Values estimated by a neural network for real and hypothetical materials (not simulated directly)

According to ML-r²SCAN+rVV10 shifted to the HSE06 gap, KLi2YI6 in R3 has an onset of direct absorption at 10 per μm of 4.53 eV.
According to ML-r²SCAN shifted to the HSE06 gap, F10HgSr4 in R-3m has an onset of direct absorption at 10 per μm of 6.76 eV.
According to ML-r²SCAN+U shifted to the HSE06 gap, SrCaSbPaO6 in Pc has an onset of direct absorption at 10 per μm of 4.13 eV.
According to ML-r²SCAN+rVV10 shifted to the HSE06 gap, Br4Cs3Ge2I3 in Imm2 has an onset of direct absorption at 10 per μm of 2.19 eV.
According to ML-r²SCAN+rVV10 shifted to the HSE06 gap, Cl6NbRb2 in Fm-3m has an onset of direct absorption at 10 per μm of 2.27 eV.
According to ML-r²SCAN shifted to the HSE06 gap, AgCu2F3H5Zn in P2_12_12_1 has an onset of direct absorption at 10 per μm of 2.32 eV.
According to ML-r²SCAN+rVV10 shifted to the HSE06 gap, Cs3H6Li2Na in P4/mmm has an onset of direct absorption at 10 per μm of 4.44 eV.
According to ML-r²SCAN+rVV10 shifted to the HSE06 gap, C18H4Cl4N4S4 in P-1 has an onset of direct absorption at 10 per μm of 2.13 eV.
At the ML-r²SCAN+rVV10 shifted to the HSE06 gap level, C17H16O3 in P21 shows an onset of direct absorption at 10 per μm of 4.02 eV.
According to ML-r²SCAN shifted to the HSE06 gap, Al2Cs2O9P2 in P-1 has an onset of direct absorption at 10 per μm of 8.59 eV.
According to ML-r²SCAN+rVV10 shifted to the HSE06 gap, C14H15N5S2 in C2/c has an onset of direct absorption at 10 per μm of 3.54 eV.
According to ML-r²SCAN+rVV10 shifted to the HSE06 gap, N12H17CrS in P1 has an onset of direct absorption at 10 per μm of 5.34 eV.
According to ML-r²SCAN+U shifted to the HSE06 gap, Ru(SeO3)2 in P21/c has an onset of direct absorption at 10 per μm of 2.54 eV.
According to ML-r²SCAN shifted to the HSE06 gap, N4SnSr4 in P-1 has an onset of direct absorption at 10 per μm of 2.71 eV.
At the ML-r²SCAN+rVV10 shifted to the HSE06 gap level, As4Ca3GaPSr3 in P1 shows an onset of direct absorption at 10 per μm of 2.37 eV.
At the ML-r²SCAN shifted to the HSE06 gap level, Co8K5S10 in P1 shows an onset of direct absorption at 10 per μm of 1.98 eV.
According to ML-r²SCAN+rVV10 shifted to the HSE06 gap, H2O8P2Si in P1 has an onset of direct absorption at 10 per μm of 9.80 eV.
At the ML-r²SCAN shifted to the HSE06 gap level, AgLaPtS3 in P212121 shows an onset of direct absorption at 10 per μm of 2.39 eV.
At the ML-r²SCAN+U shifted to the HSE06 gap level, CrGeO5Sn in C2/c shows an onset of direct absorption at 10 per μm of 4.71 eV.
According to ML-r²SCAN shifted to the HSE06 gap, CuGa3O6 in P-31m has an onset of direct absorption at 10 per μm of 2.79 eV.
At the ML-r²SCAN+U shifted to the HSE06 gap level, Bi2CaCuF14Ra2 in C2/c shows an onset of direct absorption at 10 per μm of 7.37 eV.
According to ML-r²SCAN shifted to the HSE06 gap, NPSr3 in Pm-3m has an onset of direct absorption at 10 per μm of 2.51 eV.
At the ML-r²SCAN+rVV10 shifted to the HSE06 gap level, MoO6Zn3 in Pna2_1 shows an onset of direct absorption at 10 per μm of 4.15 eV.
According to ML-r²SCAN shifted to the HSE06 gap, AgBi3O2(PO4)2 in P1 has an onset of direct absorption at 10 per μm of 4.73 eV.